Properties predicted by machine learning for materials that may not exist (not calculations).

crystal & theory & remark & work per unit area to separate the interface into two free surfaces [J/m^2] \\
\hline
BaF₂(111)/AgAlSe₂(101) interface & ML-r2SCAN+rVV10 & this method failed a lab check & 0.66 \\
Ccce AuSn4(001) on I41md NbP(001) & ML-r2SCAN+rVV10 & this method failed a lab check & 3.03 \\
hexagonal GaN(112̄0)/InP(100) interface & ML-r2SCAN+rVV10 & this method failed a lab check & 1.58 \\
F-43m AlP(100) on R-3m LiPb(10-11) & ML-r2SCAN+rVV10 & this method failed a lab check & 1.46 \\
Ti₅Te₄(110)/LuVO₄(100) interface & ML-r2SCAN+rVV10 & this method failed a lab check & 0.79 \\
Fm-3m YSe(100) on Pm-3m SrTiO3(100) & ML-r2SCAN+rVV10 & this method failed a lab check & 1.72 \\
GaP(110)/HgCdTe₂(100) [zincblende (110)] interface & ML-r2SCAN+rVV10 & this method failed a lab check & 0.46 \\
Ti₅Se₄(100)/RbLaO₂(101̄4) interface & ML-r2SCAN+rVV10 & this method failed a lab check & 0.55 \\
CrSb(0001)/BAs(110) interface & ML-r2SCAN+rVV10 & this method failed a lab check & 2.07 \\
C2/c LuNbO4(010) on P-3m1 La2O2S(0001), fit 3 & ML-r2SCAN+rVV10 & this method failed a lab check & 1.21 \\
LaGaO₃(001)/AlN(101̄0) interface & ML-r2SCAN+rVV10 & this method failed a lab check & 2.46 \\
Pnma Pt2Ge3(100) on P4mm PbTiO3(210) & ML-r2SCAN+rVV10 & this method failed a lab check & 1.38 \\